Estimated by a model fitted to DFT

{"formula": "cubic HfB₁₂ (110)/tetragonal InGaAs₂ (100) [zincblende (110)] interface", "xc": "estimated r²SCAN+rVV10", "remark": "this method failed a lab check: work of separation", "work of separation W_sep [J/m2]": 2.11}
{"formula": "Pm-3m LaMg(100) on Pnma SrHfO3(101)", "xc": "estimated r²SCAN+rVV10", "remark": "this method failed a lab check: work of separation", "work of separation W_sep [J/m2]": 2.28}
{"formula": "half-Heusler NdPdBi (100)/rhombohedral AgInO₂ (011̄2) interface", "xc": "estimated r²SCAN+rVV10", "work of separation W_sep [J/m2]": 1.62}
{"formula": "P63/mmc Ti3SiC2(0001) on Pm-3m HfRu(100)", "xc": "estimated r²SCAN+rVV10", "work of separation W_sep [J/m2]": 5.34}
{"formula": "Fd-3m LaMg2(100) on Fm-3m Li2Te(110)", "xc": "estimated r²SCAN+rVV10", "remark": "this method failed a lab check: work of separation", "work of separation W_sep [J/m2]": 0.71}
{"formula": "α-MoB (001)/trigonal CaI₂ (0001) interface", "xc": "estimated r²SCAN+rVV10", "remark": "this method failed a lab check: work of separation", "work of separation W_sep [J/m2]": 0.26}
{"formula": "L12 Ni₃Si (100)/cubic K₂SnCl₆ (110) interface", "xc": "estimated r²SCAN+rVV10", "remark": "this method failed a lab check: work of separation", "work of separation W_sep [J/m2]": 1.29}
{"formula": "monoclinic NbTe₂ (101̄)/α-Pt₂Si (101) interface", "xc": "estimated r²SCAN+rVV10", "work of separation W_sep [J/m2]": 1}
{"formula": "P21/c Sr2B2O5(100) on R-3 CaSnO3(01-12)", "xc": "estimated r²SCAN+rVV10", "work of separation W_sep [J/m2]": 0.94}
{"formula": "cubic ZnSe (110)/rhombohedral KLaTe₂ (101̄4) interface", "xc": "estimated r²SCAN+rVV10", "work of separation W_sep [J/m2]": 0.29}
{"formula": "tetragonal Ag₂BaGeS₄ (001)/cubic ZnSe (110) interface", "xc": "estimated r²SCAN+rVV10", "work of separation W_sep [J/m2]": 0.34}
{"formula": "γ′-Cu₃Al (001)/orthorhombic CsO (011) interface", "xc": "estimated r²SCAN+rVV10", "remark": "this method failed a lab check: work of separation", "work of separation W_sep [J/m2]": 0.48}
{"formula": "tetragonal ZrS (001)/tetragonal Sn (110) interface", "xc": "estimated r²SCAN+rVV10", "work of separation W_sep [J/m2]": 0.8}
{"formula": "P4/nmm SmSF(001) on F-43m CuBr(110)", "xc": "estimated r²SCAN+rVV10", "work of separation W_sep [J/m2]": 0.63}
{"formula": "rhombohedral CsGeI₃ (112̄0)/tetragonal LaOCl (001) interface", "xc": "estimated r²SCAN+rVV10", "work of separation W_sep [J/m2]": 0.19}
{"formula": "I-4 ZnIn2Te4(001) on Cmcm CaPtO3(011)", "xc": "estimated r²SCAN+rVV10", "work of separation W_sep [J/m2]": 1.35}
{"formula": "tetragonal CuInS₂ (101)/orthorhombic K₂PtS₂ (001) interface", "xc": "estimated r²SCAN+rVV10", "work of separation W_sep [J/m2]": 0.33}
{"formula": "P63/mmc Co(10-10) on P4/mmm TiAl(110)", "xc": "estimated r²SCAN+rVV10", "work of separation W_sep [J/m2]": 4.17}
{"formula": "β-Ta₂N (0001)/fcc Th (111) interface", "xc": "estimated r²SCAN+rVV10", "work of separation W_sep [J/m2]": 3.5}
{"formula": "Fm-3m Th(100) on Pm-3m ScAl3(111)", "xc": "estimated r²SCAN+rVV10", "work of separation W_sep [J/m2]": 2.34}
{"formula": "Pm-3m RuAl(100) on R3c BaB2O4(11-20)", "xc": "estimated r²SCAN+rVV10", "remark": "this method failed a lab check: work of separation", "work of separation W_sep [J/m2]": 1.24}
{"formula": "hexagonal YGa₂ (112̄0)/hexagonal MoS₂ (0001) interface", "xc": "estimated r²SCAN+rVV10", "remark": "this method failed a lab check: work of separation", "work of separation W_sep [J/m2]": 0.54}
{"formula": "I-42d CuAlS2(110) on F-43m CuI(110)", "xc": "estimated r²SCAN+rVV10", "work of separation W_sep [J/m2]": 0.23}
{"formula": "C15 LuIr₂ (110)/TiSi₂ (021) (Cmcm) interface", "xc": "estimated r²SCAN+rVV10", "work of separation W_sep [J/m2]": 4.6}